Estimates for ideal, clean interfaces

When SmSI(0001) on gallium phosphide (110) is calculated with surrogate r²SCAN+rVV10, the work of separation (WoS) is 0.2 J/m2.

When Ba$_3$SnO(110) on antimony telluride (0001) is calculated with surrogate r²SCAN+rVV10 (remark: this method failed a lab check: work of separation), the work of separation (WoS) is 0.8 J/m2.